Surrogate-model predictions

| compound | symmetry | case | functional | remark | result |
|---|---|---|---|---|---|
| elemental silicon | - | vanadium in an interstitial position complexed with Li in an interstitial position | ML-HSE06 | - | binding energy (positive means attraction) for neutral defects 0.65 eV |
| rutile TiO2 | P42/mnm | Al on Ti's site next to Sb on Ti's site | estimated HSE06 | shallow levels aren't counted | (0/−) thermodynamic transition level above the valence band edge 3.06 eV |
| disilicon dinitride oxide | Cmc21 | Cl-Al pair (Cl_O–Al_Si) | ML-HSE06 | shallow levels aren't counted | (0/2−) thermodynamic transition level above the valence band edge 5.35 eV |
| gallium mononitride | - | C-Cd pair (C_i–Cd_Ga) | ML-HSE06 | - | binding energy (positive means attraction) for neutral defects 2.44 eV |
| rutile SnO2 | P42/mnm | N on O's site next to N on O's site | ML-predicted HSE06 | shallow levels aren't counted | (4+/3+) thermodynamic transition level above the valence band edge 1.19 eV |
| aluminium arsenide | - | V_Al-mediated Si_Al diffusion, -2 charge state | ML-estimated HSE06 | - | migration barrier 2.46 eV |
| C | Fd-3m | Al on C's site next to interstitial K | ML-HSE06 | shallow levels aren't counted | (+/0) thermodynamic transition level above the valence band edge 0.48 eV |
| 2H-tungsten(IV) selenide | - | vanadium in an interstitial position complexed with a Ta-on-W substitution | surrogate HSE06 | - | binding energy (positive means attraction) for neutral defects 1.82 eV |
| monoclinic hafnium(IV) oxide | P21/c | S-Ag pair (S_O–Ag_Hf) | ML-HSE06 | - | binding energy (positive means attraction) for Fermi level at the conduction band minimum 0.99 eV |
| wurtzite BeO | P63mc | Br on O's site next to a vacancy of O | estimated HSE06 | - | binding energy (positive means attraction) for Br_O′ + V_O′′ → (Br_O-V_O)′′′ 2.49 eV |
| θ-aluminum(III) oxide | C2/m | vacancy-Re pair (V_O–Re_Al) | ML-estimated HSE06 | - | binding energy (positive means attraction) for Re_Al^{×} + V_O^{×} → (Re_Al-V_O)^{×} 1.18 eV |
| hexagonal germanium(IV) oxide | - | F-Co pair (F_i–Co_i) | estimated HSE06 | shallow levels aren't counted | (+/0) thermodynamic transition level above the valence band edge 3.09 eV |
| gallium monophosphide | - | gallium divacancy (V_Ga–V_Ga) | ML-predicted HSE06 | - | binding energy (positive means attraction) for V_Ga′′ + V_Ga′ → (V_Ga-V_Ga)′′′ 0.28 eV |
| cadmium(II) telluride | - | Cu interstitial migration, +2 charge state | estimated r2SCAN | - | migration barrier 0.43 eV |
| 4H-carborundum | - | vanadium-on-C substitution complexed with a Mg-on-Si substitution | estimated HSE06 | shallow levels aren't counted | (−/2−) thermodynamic transition level above the valence band edge 3.09 eV |
| monoclinic gallium sesquioxide | - | vanadium in an interstitial position complexed with a W-on-Ga substitution | surrogate HSE06 | - | binding energy (positive means attraction) for W_Ga^{•} + vanadium_i^{•} → (W_Ga-vanadium_i)^{••} 0.08 eV |
| zinc monoxide | - | V_Zn-mediated Ge_Zn diffusion, -2 charge state | ML-predicted HSE06 | - | migration barrier 1.41 eV |
| calcium difluoride | Fm-3m | La-B pair (La_Ca–B_Ca) | surrogate HSE06 | shallow levels aren't counted | (2−/3−) thermodynamic transition level above the valence band edge 9.42 eV |
| α-quartz silicon(IV) oxide | P3221 | Y-Sr pair (Y_Si–Sr_Si) | ML-predicted HSE06 | shallow levels aren't counted | (−/2−) thermodynamic transition level above the valence band edge 3.82 eV |
| cubic boron monoarsenide | F-43m | Li-C pair (Li_B–C_As) | surrogate HSE06 | - | binding energy (positive means attraction) for C_As′ + Li_B′′ → (C_As-Li_B)′′′ -0.54 eV |
| aluminium nitride | - | Na-Ti pair (Na_i–Ti_Al) | surrogate HSE06 | - | binding energy (positive means attraction) for Fermi level at the conduction band minimum 1.11 eV |
| gallium monoarsenide | - | Se-O pair (Se_As–O_As) | ML-HSE06 | - | binding energy (positive means attraction) for O_As^{•} + Se_As^{•} → (O_As-Se_As)^{••} -0.15 eV |
| tetragonal SrTiO3 | I4/mcm | C on O's site next to In on Sr's site | ML-predicted HSE06 | shallow levels aren't counted | (5+/+) thermodynamic transition level above the valence band edge 2.61 eV |
| InGaZnO4 | P2/m | Nb on Ga's site next to interstitial N, an ordered alloy | estimated HSE06 | - | binding energy (positive means attraction) for Nb_Ga^{••} + N_i^{•} → (Nb_Ga-N_i)^{•••} -0.51 eV |